Throughout this document, values are a machine-learned model's estimates of what the named functional would produce, not calculations or measurements. Some random noise has been added.

Modelling F at an interstitial site at the boundary between Si (100) and a film of La₃In (relaxed from COD 1538828) (remark: an idealized interface) with estimated r2SCAN meta-GGA, one finds that the dopant segregation energy is -3.9 eV.
Estimated r2SCAN+rVV10 work of separation for Ni (111) on LiTaO₃ (11-20) (lithium niobate structure) with 13.5 atoms/nm² of H where the two meet (remark: this method failed a lab check: a work of adhesion's change between two substrates): 0.5 J/m².
Based on estimated r2SCAN+rVV10, the relaxed work of adhesion for the Sn (100)/AlF₃ (01-12) (rhombohedral trifluoride structure) interface with 13.5 atoms/nm² of P (remark: this method failed a lab check: a work of adhesion's change between two substrates) is estimated at 0.3 J/m².
We report the estimated r2SCAN meta-GGA interface segregation energy (lowest-energy interface site minus semiconductor bulk site) for a single Ni interstitial at the plane of contact between PtGe₂ and Ge (100) (remark: an idealized interface) as -1.4 eV.
